{"compound": "Ba2O6SbY", "space_group": "Fm-3m", "system": "Ti atom occupying a Sb lattice site, in the growth regime where the defect forms most readily", "method": "ML-r2SCAN with HSE06 band edges", "remark": "further charges may be stable", "formation energy with Fermi level in mid gap [eV]": -0.50}
{"compound": "ordered CuGaTe1.5S0.5", "space_group": "C2", "system": "Pm atom occupying a Ga lattice site, in the growth regime where the defect forms most readily", "method": "ML-r2SCAN+rVV10 with HSE06 band edges", "remark": "further charges may be stable", "formation energy with Fermi level in mid gap [eV]": 1.98}
{"compound": "Hf2O5Se2Y2", "space_group": "I4/mmm", "system": "Fe at an interstitial site, in the growth regime where the defect forms most readily", "method": "ML-r2SCAN with HSE06 band edges", "remark": "further charges may be stable", "formation energy with Fermi level in mid gap [eV]": 2.95}
{"compound": "BaMg2Sb2", "space_group": "P-3m1", "system": "Cs atom occupying a Ba lattice site, in the growth regime where the defect forms most readily", "method": "ML-r2SCAN+rVV10 with HSE06 band edges", "remark": "further charges may be stable", "formation energy with Fermi level in mid gap [eV]": 0.32}
{"compound": "K2Zn2Be2Si3O11", "space_group": "Imma", "system": "Br on O's site, in the growth that favours it most", "method": "ML-r2SCAN with HSE06 band edges", "remark": "further charges may be stable", "formation energy with Fermi level in mid gap [eV]": 1.95}
{"compound": "Mg2GeSiN4", "space_group": "Pmn21", "system": "interstitial Be", "method": "an ML model of the study of a defect (r2SCAN, against HSE06's band edges)", "remark": "further charges may be stable", "defect's formation energy in mid-gap, under the growth that favours it [eV]": 3.03}
{"compound": "boron subarsenide (B6As)", "system": "Al atom occupying an As lattice site, in the growth regime where the defect forms most readily", "method": "ML-r2SCAN with HSE06 band edges", "remark": "further charges may be stable", "formation energy with Fermi level in mid gap [eV]": 2.28}
{"compound": "FeGeSi30", "space_group": "P1", "system": "S at an interstitial site", "method": "an ML model of the study of a defect (r2SCAN, against HSE06's band edges)", "remark": "further charges may be stable", "defect's formation energy in mid-gap, under the growth that favours it [eV]": 2.14}
{"compound": "strontium selenide (SrSe)", "space_group": "Fm-3m", "system": "Br atom occupying a Se lattice site, in the growth regime where the defect forms most readily", "method": "ML-r2SCAN+rVV10 with HSE06 band edges", "remark": "further charges may be stable", "formation energy with Fermi level in mid gap [eV]": -1.25}
{"compound": "As2ClS4Tl", "space_group": "C2/m", "system": "Pb atom occupying a Tl lattice site, in the growth regime where the defect forms most readily", "method": "ML-r2SCAN+rVV10 with HSE06 band edges", "remark": "further charges may be stable", "formation energy with Fermi level in mid gap [eV]": 0.29}
{"compound": "CoGaO4V", "space_group": "Imma", "system": "H at an interstitial site, in the growth regime where the defect forms most readily", "method": "ML-r2SCAN with HSE06 band edges", "remark": "further charges may be stable", "formation energy with Fermi level in mid gap [eV]": 1.62}
{"compound": "Ba3O6SiZn", "space_group": "R-3c", "system": "missing Si atom, in the growth regime where the defect forms most readily", "method": "ML-r2SCAN with HSE06 band edges", "remark": "further charges may be stable", "formation energy with Fermi level in mid gap [eV]": 0.28}
{"compound": "Ga6O15Sc4", "space_group": "R3", "system": "O interstitial, in the growth regime where the defect forms most readily", "method": "ML-r2SCAN with HSE06 band edges", "remark": "further charges may be stable", "formation energy with Fermi level in mid gap [eV]": 2.23}
{"compound": "ordered MgTe0.5Se0.5", "space_group": "I-42d", "system": "Ni atom occupying a Mg lattice site, in the growth regime where the defect forms most readily", "method": "ML-r2SCAN+rVV10 with HSE06 band edges", "remark": "further charges may be stable", "formation energy with Fermi level in mid gap [eV]": 1.01}
{"compound": "InMgSe4Y", "space_group": "Imma", "system": "missing In atom, in the growth regime where the defect forms most readily", "method": "ML-r2SCAN+rVV10 with HSE06 band edges", "remark": "further charges may be stable", "formation energy with Fermi level in mid gap [eV]": 2.58}
{"compound": "Cu2GaO4Sc", "space_group": "P-3m1", "system": "Mn atom occupying a Cu lattice site, in the growth regime where the defect forms most readily", "method": "ML-r2SCAN with HSE06 band edges", "remark": "further charges may be stable", "formation energy with Fermi level in mid gap [eV]": 1.81}
{"compound": "alpha-germanium(IV) nitride", "system": "Se atom occupying a Ge lattice site", "method": "an ML model of the study of a defect (r2SCAN, against HSE06's band edges)", "remark": "further charges may be stable", "defect's formation energy in mid-gap, under the growth that favours it [eV]": 5.30}
{"compound": "GaGeKS3", "space_group": "P21/m", "system": "missing K atom, in the growth regime where the defect forms most readily", "method": "ML-r2SCAN with HSE06 band edges", "remark": "further charges may be stable", "formation energy with Fermi level in mid gap [eV]": 0.01}
{"compound": "Ca3O4Sn", "space_group": "P21/m", "system": "O on the Ca site, in the growth regime where the defect forms most readily", "method": "ML-r2SCAN with HSE06 band edges", "remark": "further charges may be stable", "formation energy with Fermi level in mid gap [eV]": 2.58}
{"compound": "zinc germanium arsenide (ZnGeAs2)", "space_group": "I-42d", "system": "As on the Ge site, in the growth regime where the defect forms most readily", "method": "ML-r2SCAN with HSE06 band edges", "remark": "further charges may be stable", "formation energy with Fermi level in mid gap [eV]": 0.78}
{"compound": "I3RbTl", "space_group": "P-3", "system": "missing I atom, in the growth regime where the defect forms most readily", "method": "ML-r2SCAN+rVV10 with HSE06 band edges", "remark": "further charges may be stable", "formation energy with Fermi level in mid gap [eV]": 0.57}
{"compound": "BiK3O", "space_group": "P1", "system": "H at an interstitial site", "method": "an ML model of the study of a defect (r2SCAN, against HSE06's band edges)", "remark": "further charges may be stable", "defect's formation energy in mid-gap, under the growth that favours it [eV]": 0.90}
{"compound": "OSe3Te", "space_group": "P1", "system": "N atom occupying an O lattice site, in the growth regime where the defect forms most readily", "method": "ML-r2SCAN+rVV10 with HSE06 band edges", "remark": "further charges may be stable", "formation energy with Fermi level in mid gap [eV]": 2.21}
{"compound": "ordered Hg0.5Zn0.5As2", "space_group": "P41", "system": "Hg on the Zn site, in the growth regime where the defect forms most readily", "method": "ML-r2SCAN+rVV10 with HSE06 band edges", "remark": "further charges may be stable", "formation energy with Fermi level in mid gap [eV]": 0.09}